Machine-learning estimates, not calculations

Calculations on Te at a site normally held by Se as a nearest neighbour of the Cu_Zn substitutional defect in cubic ZnSe with surrogate HSE06 yield a binding energy with the Fermi level at mid-gap of 0.23 eV. Calculations on a defect pair of a vanadium interstitial defect and a substitutional sulfur impurity in Si with surrogate DFT-HSE06 yield a binding energy of the complex for (S_Si–vanadium_i) (q = +1) from S_Si (q = 0) + vanadium_i (q = +1) (positive if bound) of 1.6 eV. Calculations on a vacancy of O next to interstitial N in β-Ga2O3 with ML-estimated HSE06 yield a stabilization energy of the pair in v_O(+2) + N_i(-1) → v_O–N_i(+1) of 2.86 eV. With estimated HSE06, we obtain for a complex of F at a site normally held by As and Mg occupying one In site at nearest-neighbour separation in CuAu-I ordered InGaAs2 (an ordered alloy) a binding energy, neutral complex from neutral partners of 1.56 eV. With ML-HSE06, we obtain for a complex of a single Cd atom replacing Si and the Y-on-Si substitution at nearest-neighbour separation in β-Si3N4 a binding energy (positive if they attract) (Fermi level at mid-gap) of -1.1 eV. Calculations on vanadium at an interstitial site complexed with a substitutional strontium impurity at the hafnium site in m-hafnium dioxide with ML-predicted DFT-HSE06 yield a binding energy Eb (Sr_Hf′′ + vanadiumᵢ••• → (Sr_Hf-vanadiumᵢ)•, > 0 is attractive) of 1.9 eV. Calculations on a complex of a nitrogen atom occupying a phosphorus site and a copper interstitial in zinc-blende GaP (F-43m) with ML-estimated HSE06 yield a complex binding energy, N_P(0) + Cu_i(+1) → N_P–Cu_i(+1) of 0.22 eV. With ML-predicted HSE06, we obtain for the Mo_La substitutional defect directly beside B substituting for La in hexagonal La2O3 a binding energy (attraction positive) for B_La(+2) + Mo_La(+3) → B_La–Mo_La(+5) of 0.09 eV. With ML-estimated HSE06, we obtain for the Si_Ca substitutional defect paired with one Li atom in an interstitial position at nearest-neighbour distance in fluorite CaF2 a Fermi-level-dependent binding energy at the conduction band's bottom of 2.26 eV. With estimated HSE06, we obtain for Cu at an interstitial site paired with substitutional Re on the Al site at nearest-neighbour distance in α-Al2O3 a binding energy (positive if they attract) (between neutral defects) of 2.66 eV. With estimated HSE06, we obtain for P in place of one O atom paired with Ti in place of one Zr atom in monoclinic ZrO2 a binding energy with the Fermi level at mid-gap of 0.96 eV. Calculations on the F_N-V_N complex in h-BN with ML-estimated HSE06 yield a binding energy (attraction positive) for F_N(+2) + v_N(+1) → F_N–v_N(+3) of -1.85 eV. With ML-HSE06, we obtain for the Y-on-Ti substitution adjacent to Mo occupying one Ti site in anatase TiO2 (I41/amd) an energy released by the reaction Mo_Ti(0) + Y_Ti(-1) → Mo_Ti–Y_Ti(-1) of 0 eV. With surrogate HSE06, we obtain for the nearest-neighbour configuration of the C_i defect and substitutional Ga on the O site in wurtzite ZnO a binding energy (Fermi level at the conduction band's bottom) of 1.06 eV. Calculations on the first-neighbour pair formed by a single O vacancy and the Mn interstitial in bixbyite In2O3 (Ia-3) with ML-HSE06 yield a pair binding energy (v_O(+2) + Mn_i(+3) → v_O–Mn_i(+5)) of -1.61 eV. Calculations on As on Si's site next to Au on Si's site in SiGe, ordered as zinc blende (the real alloy is random) with ML-estimated HSE06 yield a defect-pair binding energy for As_Si(+1) + Au_Si(-2) → As_Si–Au_Si(-1) of 0.62 eV. With ML-HSE, we obtain for the vanadium interstitial next to a lattice vacancy in Ge an E_bind for EF at the CBM (isolated defects minus complex) of 2.44 eV. With surrogate HSE06, we obtain for a W_Al substitution beside antimony replacing an aluminum atom in wurtzite AlN a binding energy (positive if they attract) (Sb_Al(-1) + W_Al(-1) → Sb_Al–W_Al(-2)) of 1.04 eV. With estimated HSE06, we obtain for the C_N-F_N pair in wurtzite GaN (P63mc) a neutral binding energy of 2.5 eV. With ML-estimated hybrid DFT (HSE06), we obtain for La on the Y site neighboring a vanadium interstitial defect in cubic Y2O3 (Ia-3) a binding energy (positive if they attract) (between neutral defects) of 0.2 eV. Calculations on the Al_Si-Zn_C pair in 4H-SiC with estimated HSE06 yield a binding energy of the pair in charge state -1 of 0.46 eV. With ML-estimated HSE06, we obtain for a nearest-neighbor pair of magnesium on the gallium site and substitutional gallium on the arsenic sublattice in zinc-blende GaAs a binding energy, neutral complex from neutral partners of 0.9 eV. Calculations on one Y atom in place of a host Ti atom immediately neighbouring the Be-on-Ti substitution in tetragonal SrTiO3 with ML-estimated HSE06 yield a stabilization energy of the pair in Be_Ti(0) + Y_Ti(-1) → Be_Ti–Y_Ti(-1) of 0.37 eV. With surrogate HSE06, we obtain for S on P's site next to interstitial O in zinc-blende InP a fixed-charge binding energy (q = +1) of 0.14 eV. Calculations on a complex of a P atom occupying an O site and a F interstitial in rutile SnO2 (P42/mnm) with ML-predicted HSE06 yield a complex binding energy for total charge 0 of 1.26 eV. With ML-predicted HSE06, we obtain for a nearest-neighbor pair of an O vacancy and a C atom occupying a Hf site in hafnon (HfSiO4) an energy lowering upon pairing, C_Hf(-4) + v_O(0) → C_Hf–v_O(-4) of 1.73 eV. Calculations on yttrium in place of one indium atom beside a Nb_In substitution in crystalline InGaZnO4, with Ga and Zn ordered in rows with estimated HSE06 yield a complex binding energy for total charge +2 of 0.16 eV. With estimated HSE06, we obtain for the Cu_Mg-Na_Mg complex in periclase (MgO) an energy gain upon Cu_Mg(-1) + Na_Mg(-1) → Cu_Mg–Na_Mg(-2) of -0.35 eV. With ML-predicted HSE06, we obtain for Al occupying one Si site next to Li on the Si sublattice in α-quartz SiO2 (P3221) a binding energy evaluated at the conduction band's bottom of -2.41 eV. With ML-predicted HSE06, we obtain for the N_O substitutional defect paired with substitutional B on the Ce site at nearest-neighbour distance in ceria (CeO2) (Fm-3m) a binding energy (attraction positive) for B_Ce(+1) + N_O(+5) → B_Ce–N_O(+6) of 2.82 eV. Calculations on a defect pair of vanadium in an interstitial position and a nitrogen vacancy defect in Si2N2O (Cmc21, no. 36) with estimated HSE06 yield a binding energy (positive if they attract) (Fermi level at mid-gap) of 3.2 eV. With estimated HSE06, we obtain for one Hf atom in place of a host Mo atom immediately neighbouring one C atom in place of a host Mo atom in bulk 2H-MoS2 a binding energy for C_Mo(0) + Hf_Mo(-1) → C_Mo–Hf_Mo(-1) of 0.85 eV.